Estimates for ideal, clean interfaces

monoclinic Pt₃Si(11-1) grown on cubic MgAu(110) / estimated r²SCAN+rVV10 / separation work: 2.72 J/m^2
rhombohedral NaYS₂(0001) grown on cubic AlAs(111)A / estimated r²SCAN+rVV10 / separation work: 0.56 J/m^2
hexagonal MoP(10-11) grown on orthorhombic PdGe(011) / estimated r²SCAN+rVV10 / separation work: 2.52 J/m^2
hexagonal NbGe₂(0001) grown on monoclinic Ba₂Bi₂O₅(10-1) / estimated r²SCAN+rVV10 (remark: this method failed a lab check: work of separation) / separation work: 1.15 J/m^2
Ag(001) in contact with BaWO₄(101) / estimated r²SCAN+rVV10 (remark: this method failed a lab check: a work of adhesion's change between two substrates) / ideal work of separation (W_sep): 0.49 J/m^2
monoclinic TaSe₃(001) grown on tetragonal Mo₃B₂(201) / estimated r²SCAN+rVV10 / separation work: 1.79 J/m^2
cubic TiIr₃(110) grown on hexagonal BeO(10-10) / estimated r²SCAN+rVV10 (remark: this method failed a lab check: work of separation) / separation work: 1.16 J/m^2
tetragonal Pt₂Si(101) grown on tetragonal YVO₄(100) / estimated r²SCAN+rVV10 (remark: this method failed a lab check: work of separation) / separation work: 0.69 J/m^2
orthorhombic ScSi(001) grown on cubic FeNi₃(100) / estimated r²SCAN+rVV10 / separation work: 3.86 J/m^2
cubic MgAu(100) grown on orthorhombic TiSi(210) / estimated r²SCAN+rVV10 / separation work: 2.11 J/m^2
hexagonal Ho(10-10) grown on tetragonal FePt(101) / estimated r²SCAN+rVV10 / separation work: 3.76 J/m^2
Pm-3m VRh3(100) on P21/m HfSe3(001) / estimated r²SCAN+rVV10 (remark: this method failed a lab check: work of separation) / separation work: 1.99 J/m^2
hexagonal WN(10-10) grown on orthorhombic PbO(100) / estimated r²SCAN+rVV10 (remark: this method failed a lab check: work of separation) / separation work: 0.5 J/m^2
hexagonal Hf(10-10) grown on cubic TbTe(100) / estimated r²SCAN+rVV10 / separation work: 1.78 J/m^2
Sr(111) in contact with Ta₂B(101) / estimated r²SCAN+rVV10 (remark: this method has passed no lab check, and failed one on pairs that react) / ideal work of separation (W_sep): 2.11 J/m^2
hexagonal Re(0001) grown on cubic GaAs(111)B / estimated r²SCAN+rVV10 (remark: this method failed a lab check: work of separation) / separation work: 2.71 J/m^2
cubic Nb₃Pt(111) grown on hexagonal PbI₂(0001) / estimated r²SCAN+rVV10 (remark: this method failed a lab check: work of separation) / separation work: 1 J/m^2
cubic ErMg(110) grown on cubic Fe₄N(110) / estimated r²SCAN+rVV10 / separation work: 3.58 J/m^2
CuZn(110) in contact with LaScO₃(001) / estimated r²SCAN+rVV10 (remark: this method failed a lab check: a work of adhesion's change between two substrates) / ideal work of separation (W_sep): 1.05 J/m^2
I-42d MgGeP2(001) on Fd-3m MgRh2O4(100) / estimated r²SCAN+rVV10 / separation work: 3.47 J/m^2
Ta(110) in contact with La₂SiO₅(−101) / estimated r²SCAN+rVV10 (remark: this method failed a lab check: a work of adhesion's change between two substrates) / ideal work of separation (W_sep): 1.58 J/m^2
cubic BP(100) grown on rhombohedral Ga₃PO₇(11-20) / estimated r²SCAN+rVV10 / separation work: 2.95 J/m^2
tetragonal IrO₂(100) grown on cubic LiGa(111) / estimated r²SCAN+rVV10 / separation work: 2.65 J/m^2
cubic Pd(110) grown on cubic CoSi₂(111) / estimated r²SCAN+rVV10 / separation work: 4.06 J/m^2
Fm-3m Rh(111) on Pnma Cr3C2(100) / estimated r²SCAN+rVV10 / separation work: 5.31 J/m^2
Fm-3m Co2MnGe(111) on I4/mcm TlInTe2(110) / estimated r²SCAN+rVV10 (remark: this method failed a lab check: work of separation) / separation work: 2.08 J/m^2
Fddd Sc2Se3(001) on F-43m AlSb(110) / estimated r²SCAN+rVV10 / separation work: 0.5 J/m^2
cubic ZrMo₂(110) grown on cubic BaF₂(110) / estimated r²SCAN+rVV10 (remark: this method failed a lab check: work of separation) / separation work: 1.25 J/m^2
tetragonal FeNi(001) grown on hexagonal MoP(0001) / estimated r²SCAN+rVV10 / separation work: 4.93 J/m^2
cubic Rh₂P(100) grown on cubic La₂Sn₂O₇(100) / estimated r²SCAN+rVV10 (remark: this method failed a lab check: work of separation) / separation work: 1.22 J/m^2
tetragonal V₃S(100) grown on cubic TmIn₃(100) / estimated r²SCAN+rVV10 / separation work: 2.85 J/m^2
hexagonal MoC(10-10) grown on trigonal IrGe₄(10-11) / estimated r²SCAN+rVV10 / separation work: 2.35 J/m^2